- Fm-3m Ir(100) on Pm-3m Sr3BiN(110): ML-r2SCAN+rVV10 interface dipole (ID) 4.01 eV
- LiFeC₂O₆ [#2]: ML-r2SCAN+U and HSE06 ionic dielectric constant 6.8
- Ca₃BaP₄O₁₆ [#57], temp. 300 K: ML-r2SCAN heat capacity at constant volume (Cv) 2.11 MJ/(m³ K)
- La2GaAg2Pt [P2/m]: ML-r2SCAN intensity reflection coefficient at 450 nm 44.7 %
- Ca16Ga12AgAu3 [P-43m]: ML-r2SCAN ε″ (interband, 5 eV) 4.94
- C₈H₂₂I₆N₂ [#2]: ML-r2SCAN+rVV10 elastic constant C13 9 GPa
- La4Pd3Al [R-3m]: ML-r2SCAN modulus of elasticity in tension 41.7 GPa
- Rh₁₀BP₄ [#166]: ML-r2SCAN elastic constant C33 363 GPa
- Ag47InS24 [Amm2]: ML-r2SCAN vibrational free energy F_vib at T = 600 K -229 meV/atom
- Zr5Sc7GeS6 [Cmcm]: ML-r2SCAN bare Drude plasma energy 2.35 eV
- Al₅O₁₃P₃ [#11]: ML-r2SCAN+U predicted minimum vertical gap between the valence and conduction bands 4.36 eV
- W₂SnO₈ [#15]: ML-r2SCAN vibrational free energy F_vib at T = 50 K 75.5 meV/atom
- Cr₄N₂S₆F₁₆P₂ [#2]: ML-r2SCAN+rVV10 mass density 2.98 g/cm³
- K3Ba2AsO6 [C2/m]: ML-r2SCAN shifted to the HSE06 gap absorption coefficient at 589 nm from direct transitions 0.0 per μm
- GaMo₅Ca₆ [#71]: ML-r2SCAN lowest plasmon excitation energy 11.0 eV
- Fe₂SrSi [#166]: ML-r2SCAN absorption cross section per particle volume (C_abs/V) for a small sphere immersed in water, 700 to 1350 nm 5.83 μm²/μm³
- HfPd₂Se₂ [#164]: ML-r2SCAN L* value 67.4
- UAgS₃ [#161]: ML-r2SCAN average energy of the polar longitudinal-optic modes 28.3 meV
- K₄Ni₅Se [#71]: ML-r2SCAN TD 228 K
- Mg₉IrBa [#194]: ML-r2SCAN elastic constant C12 28 GPa
- Mo9Ge [P4/n]: ML-r2SCAN elastic constant C11 431 GPa
- La₃CS₂ [#139]: ML-r2SCAN+rVV10 ε″ (interband, 3 eV) 4.11
- PaAg₂F₇ [#15]: ML-r2SCAN elastic constant C12 48 GPa
- Re₃MnZr₄ [#123]: ML-r2SCAN TMF 956 K